Estimates, from a fitted model

"Bi2Li2ZnZr (space group F-43m)","ML-estimated Debye temperature","320 K"
For comparison, Ni2Os2O7 has an ML-estimated Debye temperature θ_D of 460 K.
Ho4InRu shows an ML-estimated Debye temperature of around 189 K.